Neural-network predictions for materials that may not exist (not first-principles results).

compound & theory & remark & Young modulus [GPa] \\
\hline
P$_{2}$O$_{5}$–TiO$_{2}$ glass (69.5 mol% P$_{2}$O$_{5}$, 30.5 mol% TiO$_{2}$) & ML-r2SCAN+rVV10 & a learned potential made the glass & 61 \\
amorphous Zr41La39Ge20 oxide & ML-r2SCAN+rVV10 & a learned potential made the glass & 98 \\
SiO$_{2}$–Ta$_{2}$O$_{5}$–HfO$_{2}$ glass (55.2 mol% SiO$_{2}$, 14.9 mol% Ta$_{2}$O$_{5}$, 29.9 mol% HfO$_{2}$) & ML-r2SCAN+rVV10 & a learned potential made the glass & 77 \\
amorphous Nb34Bi24Pb24Ti18 oxide & ML-r2SCAN+rVV10 & a learned potential made the glass & 54 \\
Si$_{0.67}$Al$_{0.19}$Bi$_{0.14}$O$_{1.29}$N$_{0.36}$ glass & ML-r2SCAN+rVV10 & a learned potential made the glass & 98 \\
Fe$_{40}$Ni$_{36}$Al$_{24}$ glass (at.%) & ML-r2SCAN meta-GGA & a learned potential made the glass; the modulus is about 15% above a fully relaxed glass's & 134 \\
B$_{39}$Si$_{61}$ glass (2.336 g/cc) & ML-r2SCAN+rVV10 & a learned potential made the glass & 145 \\
HfO$_{2}$–Ta$_{2}$O$_{5}$ glass (91.9 mol% HfO$_{2}$, 8.1 mol% Ta$_{2}$O$_{5}$) & ML-r2SCAN+rVV10 & a learned potential made the glass & 144 \\
Y$_{2}$O$_{3}$–TiO$_{2}$–ZrO$_{2}$ glass (29 mol% Y$_{2}$O$_{3}$, 41.3 mol% TiO$_{2}$, 29.7 mol% ZrO$_{2}$) & ML-r2SCAN+rVV10 & a learned potential made the glass & 124 \\
Ge$_{18}$Si$_{6}$Sb$_{50}$Te$_{26}$ glass (at.%) & ML-r2SCAN+rVV10 & a learned potential made the glass & 30.9 \\
amorphous Si59Zr20Ge14Al7 oxide & ML-r2SCAN+rVV10 & a learned potential made the glass & 67 \\
amorphous Ge30S56Te14 & ML-r2SCAN+rVV10 & a learned potential made the glass & 16.2 \\
amorphous Sr86Hf14 oxide & ML-r2SCAN+rVV10 & a learned potential made the glass & 58 \\
Sn$_{9}$Ge$_{17}$Te$_{74}$ glass (at.%) & ML-r2SCAN+rVV10 & a learned potential made the glass & 21.6 \\
HfO$_{2}$–Ta$_{2}$O$_{5}$–Al$_{2}$O$_{3}$ glass (77.3 mol% HfO$_{2}$, 19.6 mol% Ta$_{2}$O$_{5}$, 3.1 mol% Al$_{2}$O$_{3}$) & ML-r2SCAN+rVV10 & a learned potential made the glass & 132 \\
As$_{16}$Sb$_{24}$Se$_{60}$ glass (at.%) & ML-r2SCAN+rVV10 & a learned potential made the glass & 17.5 \\
B$_{20}$Ta$_{80}$ glass & ML-r2SCAN meta-GGA & a learned potential made the glass; the modulus is about 15% above a fully relaxed glass's & 187 \\
amorphous Nb31Zr30Mg21Sc18 oxide & ML-r2SCAN+rVV10 & a learned potential made the glass & 116 \\
amorphous Ga24Ge7Te69 & ML-r2SCAN+rVV10 & a learned potential made the glass & 24.0 \\
Ta$_{2}$O$_{5}$–BaO–La$_{2}$O$_{3}$ glass (62.4 mol% Ta$_{2}$O$_{5}$, 29.1 mol% BaO, 8.5 mol% La$_{2}$O$_{3}$) & ML-r2SCAN+rVV10 & a learned potential made the glass & 76 \\
Al$_{2}$O$_{3}$–SrO–Li$_{2}$O glass (31.7 mol% Al$_{2}$O$_{3}$, 56.1 mol% SrO, 12.2 mol% Li$_{2}$O) & ML-r2SCAN+rVV10 & a learned potential made the glass & 76 \\
Ge$_{55}$Te$_{13}$Se$_{32}$ glass (at.%) & ML-r2SCAN+rVV10 & a learned potential made the glass & 34.6 \\
Si$_{39}$N$_{55}$O$_{6}$ glass (at.%, 2.878 g/cc) & ML-r2SCAN+rVV10 & a learned potential made the glass & 243 \\
Ga$_{0.97}$Zr$_{0.03}$O$_{1.2}$N$_{0.21}$ glass & ML-r2SCAN+rVV10 & a learned potential made the glass & 123 \\
amorphous In41Zn30Ga23Sn6 oxide & ML-r2SCAN+rVV10 & a learned potential made the glass & 106 \\
In$_{14}$Ge$_{28}$P$_{15}$Se$_{43}$ glass (at.%) & ML-r2SCAN+rVV10 & a learned potential made the glass & 35.2 \\
Al$_{2}$O$_{3}$-Y$_{2}$O$_{3}$-B$_{2}$O$_{3}$ glass (molar ratio 77:15:8) & ML-r2SCAN+rVV10 & a learned potential made the glass & 136 \\
Pt$_{36}$Te$_{64}$ glass (at.%) & ML-r2SCAN+rVV10 & a learned potential made the glass & 35.9 \\
Zr$_{51}$Sn$_{30}$Nb$_{16}$Al$_{3}$ glass (at.%) & ML-r2SCAN meta-GGA & a learned potential made the glass; the modulus is about 15% above a fully relaxed glass's & 96 \\
Ga$_{23}$Ge$_{39}$P$_{12}$Te$_{26}$ glass (at.%) & ML-r2SCAN+rVV10 & a learned potential made the glass & 55 \\
amorphous B74Al26 oxide & ML-r2SCAN+rVV10 & a learned potential made the glass & 46.1 \\
Al$_{0.39}$Si$_{0.34}$Y$_{0.27}$O$_{0.36}$N$_{0.88}$ glass & ML-r2SCAN+rVV10 & a learned potential made the glass & 169 \\